Estimates for ideal, clean interfaces

Crystal & Method & Remark & Work of separation [J/m²] \\
\hline
Y(0001) on antifluorite-type Na$_2$O(111) & ML-predicted r²SCAN+rVV10 & this method failed a lab check: a work of adhesion's change between two substrates & 0.67 \\
Im-3m V(110) on P4/nmm CaHI(001) & ML-predicted r²SCAN+rVV10 & this method failed a lab check: work of separation & 0.43 \\
fcc Pt(110) covered by hexagonal Hf$_5$Si$_3$(10-10) & ML-predicted r²SCAN+rVV10 & - & 6.19 \\
trigonal Hf$_2$N$_2$S(0001) covered by cubic HfN(100) & ML-predicted r²SCAN+rVV10 & this method failed a lab check: work of separation & 2.32 \\
β-ZrMo$_2$O$_8$(001) covered by rhombohedral Ni$_3$C(10-14) & ML-predicted r²SCAN+rVV10 & this method failed a lab check: work of separation & 1.66 \\
Ba(110) on N-ended ε-Fe2N-type Ta$_2$N(11−21) & ML-predicted r²SCAN+rVV10 & this method has passed no lab check, and failed one on pairs that react & 1.65 \\
bcc Mo(110) covered by orthorhombic CoB(210) & ML-predicted r²SCAN+rVV10 & - & 5.22 \\
tetragonal Nb$_5$Ge$_3$(101) covered by tetragonal TaP(101) & ML-predicted r²SCAN+rVV10 & - & 3.82 \\